Machine-learning estimates, not calculations

## m-hafnium oxide, (C(Hf) + Ba(Hf)) complex
ML-estimated HSE06 results
remark: shallow levels aren't counted
(6−/4−) transition level above the valence band: 5.55 eV